{"formula": "barium aluminum ruthenium oxide (Ba₂AlRuO₆)", "sg": "Aea2", "xc": "ML-r2SCAN shifted to the HSE06 gap", "onset of direct absorption at 1 per μm [eV]": 2.5}
{"formula": "C8H8Si4S", "sg": "P-1", "xc": "ML-r2SCAN+rVV10 shifted to the HSE06 gap", "onset of direct absorption at 1 per μm [eV]": 4.1}
{"formula": "lithium manganese hafnium oxide (Li₂MnHf₂O₆)", "sg": "Pnnm", "xc": "ML-r2SCAN+U shifted to the HSE06 gap", "onset of direct absorption at 1 per μm [eV]": 4.5}
{"formula": "Co3O2(PO4)", "sg": "Cmc21", "xc": "ML-r2SCAN shifted to the HSE06 gap", "onset of direct absorption at 1 per μm [eV]": 3.5}
{"formula": "Ba₇GeNbO₁₁", "sg": "Pm", "xc": "ML-r2SCAN shifted to the HSE06 gap", "onset of direct absorption at 1 per μm [eV]": 1.7}
{"formula": "La2ZrTaN5", "sg": "P21", "xc": "ML-r2SCAN shifted to the HSE06 gap", "onset of direct absorption at 1 per μm [eV]": 1.8}
{"formula": "Br₂I₂MnZn", "sg": "Aem2", "xc": "ML-r2SCAN+rVV10 shifted to the HSE06 gap", "onset of direct absorption at 1 per μm [eV]": 4.2}
{"formula": "beryllium uranium iodide (BeUI₆)", "sg": "C2/m", "xc": "ML-r2SCAN+U+rVV10 shifted to the HSE06 gap", "onset of direct absorption at 1 per μm [eV]": 2.5}